ML-r²SCAN predicts that Fe4Ni11Pt6 in Cmmm has an ε_2^inter(1.5 eV) of 38.4.
ML-DD-r2SCANH with spin-orbit coupling predicts that ThTl₂Te₃ in No. 70 has a DD-r²SCANH direct–fundamental gap difference E_g,dir − E_g of 0.073 eV.